# Approximate values from a learned model for possibly hypothetical materials

With ML-r²SCAN, we obtain for Si-Al-Ca-O-N glass (cation ratio Si:Al:Ca = 77:13:10, N/(N+O) = 0.33) (remark: a learned potential made the glass) a static dielectric constant of 6.87.
With ML-r²SCAN, we obtain for an Ag₃Ti/amorphous ZrO₂ stack (remark: a learned potential made the glass; this method failed a lab check) an effective work function of 3.88 eV.
Calculations on a (0001)-oriented surface of NaFeO₂ (R3̄m) (from the bulk band edges) with ML-HSE06 yield an ionization energy of 2.45 eV.
Calculations on a (1̄ 2 1)-oriented surface of Ti₆Ag₅Ga (P1̄) with ML-r²SCAN yield a surface energy of 1.51 J/m2.
Calculations on the (113) surface of LaRhMg5 (P4/mmm) with ML-r²SCAN yield a surface energy of 0.95 J/m2.
With ML-r2SCAN with HSE06 band edges, we obtain for Fe on Mg's site in CaMg(AsO4)F (C2/c) (in the growth that favours it most) (remark: further charges may be stable) a formation energy with Fermi level in mid gap of 0.26 eV.
With an ML model of a dielectric-dependent hybrid with spin–orbit coupling, we obtain for La₀.₅Y₀.₅Al₀.₅In₀.₅O₃/AgSbO₃ (substrate: CaTiO₃(001)) (remark: this method failed a lab check) a hole barrier from the first layer into the second of -0.88 eV.
With ML-r²SCAN, we obtain for Ra3La4O9 (R-3m) a shear modulus of 36.2 GPa.
With ML-r²SCAN, we obtain for Li₄YMnH₁₂ (P1̄) an estimated band gap of 0.94 eV.
With ML-r²SCAN, we obtain for Ca₃CuIn₂Zn₃ (P6̄2m) a shear modulus of 25.8 GPa.
Calculations on MgTe₀.₆₂₅S₀.₃₇₅/In₀.₂₅Al₀.₇₅As₀.₈₁₂₅Sb₀.₁₈₇₅ (substrate: InAs(001)) with ML-HSE06 with spin–orbit coupling (remark: this method failed a lab check) yield an electron barrier from the first layer into the second of -0.51 eV.
Calculations on YAlNi₃Mo₇O₂₇ (R3m) with ML-r2SCAN+U yield a bulk modulus of 65 GPa.
With ML-r2SCAN+rVV10, we obtain for LiTl₂CdCl₅ (P2/c) a hole mass of 1.29 m_e.
Calculations on Mg5TiRh6 (Cmmm) with ML-r²SCAN yield a phonon-limited resistivity at 300 K of 6.1 μΩ cm.
With ML-r2SCAN+rVV10, we obtain for the single-layer SnSe/Ir(110) interface a unrelaxed work of separation of 3.77 J/m².
With ML-r2SCAN+U, we obtain for AgCoPaO₄ (Imma) a shear modulus of 25.8 GPa.
With an ML model of a learned potential, we obtain for Ge–Si–Sb–Se glass (21 at.% Ge, 8 at.% Si, 28 at.% Sb and 43 at.% Se) a density of 4.75 g/cm³.
Calculations on O_{F} in DyCrO₄F (P2₁/c) with ML-HSE06 (remark: further charges may be stable; 4f levels left out) yield a transition level above valence band (+1/0) of 1.63 eV.
Calculations on a film of AuGa₂ on CdZnTe₂(001) with ML-r²SCAN yield an interface energy of 0.53 J/m².
Calculations on migration of the Mg vacancy in cubic Sr₂MgWO₆ (ion charge: 2, path: the easiest) with ML-HSE06 on a learned potential's paths yield a migration barrier of 3.18 eV.
Calculations on a (1 1 0)-oriented surface of Tl₂In₇Sb (P4̄m2) with ML-r²SCAN yield a surface energy of 0.36 J/m2.
Calculations on a (011̄1)-oriented surface of Tl₂Ni₃PtS₆ (P3̄m1) with ML-r²SCAN yield an ionization energy of 5.09 eV.
With ML-r2SCAN+rVV10 with HSE06 band edges, we obtain for the single-layer WSe₂/NbS₂ interface (remark: this method failed a lab check) an electron barrier of 1.92 eV.
With ML-r²SCAN, we obtain for Fe₃GaSn₂ (P6/mmm) a plasma frequency of 2.48 eV.